Estimates, from a fitted model

For each compound: ML-estimated c lattice parameter [ångströms]; ML-estimated bulk modulus [GPa]
H₈PtB₄S₂I₂ (P4₃2₁2, #96) | 10.64 15.2
La₂PN (P4/nmm, #129) | 9.51 84
La2NbTaO8 (I41/a) | 11.85 121
CrGeO₃ (R3̄, #148) | 14.61 120
B₂MoAs (I4̄2d, #122) | 12.16 210
DyFe2IO4 (P4/mmm) | 11.48 93
intermetallic V₂GaFe₃ (P6₃/mmc, #194) | 6.09 187
Ti₀.₈₆₁₃Si₀.₀₀₈₇Zr₀.₁₉₄Al₀.₉₃₆ (P4/mmm, #123) | 7.66 106
LuNb₄S₅O₄ (I4/mmm, #139) | 13.62 119
Dy3GaNiSe7 (P63) | 5.90 63
Nd0.95ZnEu0.05O3 (R-3c) | 13.59 155
lithium magnesium iron fluoride (LiMgFeF₆) (P4₂/mnm, #136) | 9.75 65
FeSn₂(CS)₆ (P3̄, #147) | 6.41 18.2
B2HoN2 (I4/mmm) | 7.55 162
erbium indium bismuth sulfide (ErIn₃Bi₄S₁₂) (R32, #155) | 19.66 48.0
Pr0.98Sb0.81Te1.18S0.03 (P4/nmm) | 11.15 61